Learned estimates of DFT results for possibly hypothetical materials (not calculations).

non-crystalline Si$_{28.9}$Ga$_{8.6}$O$_{46.3}$N$_{16.3}$ was studied in ML-r²SCAN with HSE06's shift (remark: a learned potential made the glass; this method failed a lab check), where its predicted E$_{g}$ (Tauc) equals 4.8 eV.
Within ML-r²SCAN with HSE06's shift, amorphous Ta66Ni34 oxide (remark: a learned potential made the glass; this method failed a lab check) is found to have a predicted E$_{g}$ (Tauc) of 4.6 eV.
amorphous Al46Ge42B7Ca5 oxide was studied in ML-r²SCAN with HSE06's shift (remark: a learned potential made the glass; this method failed a lab check), where its predicted E$_{g}$ (Tauc) equals 4.7 eV.
Within ML-r²SCAN with HSE06's shift, non-crystalline W$_{18}$Si$_{13}$O$_{46.9}$N$_{22.1}$ (remark: a learned potential made the glass; this method failed a lab check) is found to have a predicted E$_{g}$ (Tauc) of 3.4 eV.
amorphous S85Ba15 oxide was studied in ML-r²SCAN with HSE06's shift (remark: a learned potential made the glass; this method failed a lab check), where its predicted E$_{g}$ (Tauc) equals 6.4 eV.
non-crystalline Si$_{18.9}$P$_{10.3}$Al$_{2.9}$O$_{67.9}$ was studied in ML-r²SCAN with HSE06's shift (remark: a learned potential made the glass; this method failed a lab check), where its predicted E$_{g}$ (Tauc) equals 7.6 eV.
Within ML-r²SCAN with HSE06's shift, non-crystalline P$_{24.4}$Zn$_{12}$O$_{44.5}$N$_{19.1}$ (remark: a learned potential made the glass; this method failed a lab check) is found to have a predicted E$_{g}$ (Tauc) of 5.0 eV.
non-crystalline Al$_{30.3}$Zr$_{5.8}$Ti$_{2.3}$O$_{61.6}$ was studied in ML-r²SCAN with HSE06's shift (remark: a learned potential made the glass; this method failed a lab check), where its predicted E$_{g}$ (Tauc) equals 4.5 eV.
non-crystalline Si$_{27.6}$Al$_{8.7}$O$_{54.1}$N$_{9.5}$ was studied in ML-r²SCAN with HSE06's shift (remark: a learned potential made the glass; this method failed a lab check), where its predicted E$_{g}$ (Tauc) equals 6.1 eV.
Within ML-r²SCAN with HSE06's shift, non-crystalline Zr$_{29.7}$Al$_{2.4}$Ba$_{2.4}$O$_{65.5}$ (remark: a learned potential made the glass; this method failed a lab check) is found to have a predicted E$_{g}$ (Tauc) of 5.2 eV.
Within ML-r²SCAN with HSE06's shift, amorphous Pt36Al35Nb19Si10 oxide (remark: a learned potential made the glass; this method failed a lab check) is found to have a predicted E$_{g}$ (Tauc) of 4.0 eV.
non-crystalline gallium-germanium-arsenic-tellurium (23 at.% Ga, 12 at.% Ge, 13 at.% As and 52 at.% Te) was studied in ML-r²SCAN with HSE06's shift (remark: a learned potential made the glass; this method failed a lab check), where its predicted E$_{g}$ (Tauc) equals 0.8 eV.